Estimates for ideal, clean interfaces

crystal & method & remark & work of separation [J/m^2] \\
\hline
NaRhO$_{2}$(0001) [R$\bar{3}$m] covered by GaTe(20$\bar{1}$) [C2/m] & estimated r2SCAN+rVV10 & - & 0.5 \\
HgF$_{2}$(111) [Fm$\bar{3}$m] covered by Co$_{2}$B(101) [I4/mcm] & estimated r2SCAN+rVV10 & this method failed a lab check: work of separation & 2 \\
SrAg$_{5}$(0001) [P6/mmm] covered by As(0001) [R$\bar{3}$m] & estimated r2SCAN+rVV10 & - & 1 \\
Rh$_{2}$P(111) [Fm$\bar{3}$m] covered by Nb$_{4}$O$_{5}$(201) [P4$_{2}$/nmc] & estimated r2SCAN+rVV10 & - & 2 \\
I4/mcm Nb5Si3(110) on Im-3m Ir3Ge7(110) & estimated r2SCAN+rVV10 & - & 3.6 \\
R32 Ni3Se2(10-11) on P-1 Nb2Se9(001) & estimated r2SCAN+rVV10 & this method failed a lab check: work of separation & 0.7 \\
GaF$_{3}$(10$\bar{1}$4) [R$\bar{3}$c] covered by SiO$_{2}$(001) [P4$_{1}$2$_{1}$2] & estimated r2SCAN+rVV10 & - & 2 \\
Pnma Nb2C(100) on R-3 Y6WO12(01-12) & estimated r2SCAN+rVV10 & this method failed a lab check: work of separation & 2.7 \\
Ba$_{4}$Sb$_{2}$O(101) [I4/mmm] covered by ThTe(110) [Pm$\bar{3}$m] & estimated r2SCAN+rVV10 & this method failed a lab check: work of separation & 0.8 \\
RuSb$_{2}$(110) [Pnnm] covered by LiGa(110) [Fd$\bar{3}$m] & estimated r2SCAN+rVV10 & this method failed a lab check: work of separation & 1.2 \\
P63/mmc Ti(0001) on F-43m GaSb(100) & estimated r2SCAN+rVV10 & this method failed a lab check: work of separation & 2.8 \\
CsBr(100) [Pm$\bar{3}$m] covered by FeNi$_{3}$(111) [Pm$\bar{3}$m] & estimated r2SCAN+rVV10 & this method failed a lab check: work of separation & 0.6 \\
LaOF(001) [P4/nmm] covered by Nb$_{2}$C(011) [Pnma] & estimated r2SCAN+rVV10 & this method failed a lab check: work of separation & 1.1 \\
InSe(0001) [P6$_{3}$/mmc] covered by NbSi$_{2}$(10$\bar{1}$1) [P6$_{2}$22] & estimated r2SCAN+rVV10 & this method failed a lab check: work of separation & 0.6 \\
C2221 Y3TaO7(110) on P21/c NdCuS2(001) & estimated r2SCAN+rVV10 & - & 1.5 \\
TiAl(101)–B-ended aluminium diboride-structured AlB$_{2}$(0001) interface & estimated r2SCAN+rVV10 & this method has passed no lab check, and failed one on pairs that react & 4.3 \\
LaCd(100) [Pm$\bar{3}$m] covered by Cr$_{3}$Si(100) [Pm$\bar{3}$n] & estimated r2SCAN+rVV10 & - & 3.1 \\
TaB$_{2}$(0001) [P6/mmm] covered by Ni$_{3}$C(10$\bar{1}$4) [R$\bar{3}$c] & estimated r2SCAN+rVV10 & - & 4.9 \\
YN(100) [Fm$\bar{3}$m] covered by Ta$_{2}$Se(001) [P4/nmm] & estimated r2SCAN+rVV10 & this method failed a lab check: work of separation & 0.7 \\
AuSn(10$\bar{1}$1) [P6$_{3}$/mmc] covered by HoHg(110) [Pm$\bar{3}$m] & estimated r2SCAN+rVV10 & - & 2.1 \\
CdF$_{2}$(111) [Fm$\bar{3}$m] covered by Ni$_{2}$In$_{3}$(0001) [P$\bar{3}$m1] & estimated r2SCAN+rVV10 & this method failed a lab check: work of separation & 0.8 \\
Ge(100) [Fd$\bar{3}$m] covered by LaRu$_{2}$(100) [Fd$\bar{3}$m] & estimated r2SCAN+rVV10 & this method failed a lab check: work of separation & 2.9 \\
Lu(10$\bar{1}$1) [P6$_{3}$/mmc] covered by YCu$_{5}$(10$\bar{1}$0) [P6/mmm] & estimated r2SCAN+rVV10 & - & 3.1 \\
TiRe(100) [Pm$\bar{3}$m] covered by Ti$_{3}$SiC$_{2}$(10$\bar{1}$2) [P6$_{3}$/mmc] & estimated r2SCAN+rVV10 & - & 5.4 \\